Surrogate-model predictions

crystal	functional	remark	result
Fm-3m Ac(111) on a P6_3/mmc Mg(0001) substrate	surrogate r²SCAN+rVV10	-	separation work 1.4 J/m²
Pnma Co2Si(100) on a Pnma Ca3AsN(100) substrate	surrogate r²SCAN+rVV10	this method failed a lab check: work of separation	separation work 2.1 J/m²
I4/mcm Ni2B(101) on I4/mcm CuAl2(211)	surrogate r²SCAN+rVV10	-	separation work 3.9 J/m²
P6/mmm TaB2(10-11) on a Fm-3m NiSi2(110) substrate	surrogate r²SCAN+rVV10	-	separation work 2.5 J/m²
film of Cu(111) on HfGeO4(112)	surrogate r²SCAN+rVV10	this method failed a lab check: a work of adhesion's change between two substrates	ideal work of separation (W_sep) 1.6 J/m²
Fm-3m ScB12(110) on Pm-3m PrCd(110)	surrogate r²SCAN+rVV10	-	separation work 3.2 J/m²
P6_3/mmc Mg(10-10) on a Pnma Ru2Si(001) substrate	surrogate r²SCAN+rVV10	-	separation work 2.7 J/m²
Fm-3m Ir(111) on an Immm Sr2PdO3(001) substrate	surrogate r²SCAN+rVV10	this method failed a lab check: work of separation	separation work 1 J/m²
P-4m2 InGaAs2(100) [zincblende (110)] on a Pn-3m Ag2O(110) substrate	surrogate r²SCAN+rVV10	-	separation work 1.4 J/m²
Pm-3m YB6(110) on Pa-3 RuSe2(100)	surrogate r²SCAN+rVV10	this method failed a lab check: work of separation	separation work 1.8 J/m²
I4/m Ti5Se4(110) on a R-3m CdCN2(01-12) substrate	surrogate r²SCAN+rVV10	this method failed a lab check: work of separation	separation work 0.9 J/m²
P6_3/mmc Mg(0001) on a Pnma GdGaO3(110) substrate	surrogate r²SCAN+rVV10	this method failed a lab check: work of separation	separation work 1.2 J/m²
Fm-3m GeTe(110) on an I4/mmm Ba2SnO4(001) substrate	surrogate r²SCAN+rVV10	-	separation work 0.6 J/m²
Pm-3m PdCu3(100) on a F-43m TmNiSb(110) substrate	surrogate r²SCAN+rVV10	this method failed a lab check: work of separation	separation work 2.6 J/m²
Immm Nb3B4(001) on P-4m2 CdZnTe2(100) [zincblende (110)]	surrogate r²SCAN+rVV10	this method failed a lab check: work of separation	separation work 2 J/m²
Im-3m V(100) on a Pm-3m FeNi3(110) substrate	surrogate r²SCAN+rVV10	-	separation work 4.8 J/m²